Machine-learning estimates (not calculations).

Within ML-r2SCAN+rVV10, a Ta (111) contact to 1L WSi$_{2}$N$_{4}$ is found to have a rigid work of separation of 0.5 J/m^2. Y$_{2}$Au$_{2}$GeSi (P3m1, no. 156) was studied in ML-r2SCAN, from the Fermi surface, where its mean intraband plasma frequency equals 2.0 eV. Within ML-r2SCAN+U, Mn$_{4}$B$_{6}$PoO$_{12}$ (I$\bar{4}$3m, no. 217) is found to have an average electron effective mass of 1.3 mₑ. A (311) slab of CaLu$_{2}$O$_{4}$ (Fd$\bar{3}$m, no. 227) (from the bulk band edges) was studied in ML-r²SCAN, where its ionization energy equals 5.0 eV. A (210) slab of NaLiBi$_{2}$Se$_{4}$ (P2/m, no. 10) was studied in ML-r²SCAN, where its surface energy equals 0.3 J/m^2. The (551) surface of K2GeF6 (Fm-3m) was studied in ML-r2SCAN+rVV10, where its surface energy equals 0.3 J/m^2. Within ML-HSE06, Si–Sr–La–O–N glass (20.6 at.% Si, 10.7 at.% Sr, 8.3 at.% La, 52.6 at.% O and 7.9 at.% N) (remark: a learned potential made the glass) is found to have an estimated band gap including tail states of 4.6 eV. Fm$\bar{3}$m Mg$_{2}$Sn (110) on a Fd$\bar{3}$m ZnRh$_{2}$O$_{4}$ (100) substrate was studied in ML-r2SCAN+rVV10 with HSE06 band edges, where its barrier height for holes going from the film to the substrate equals 1.6 eV.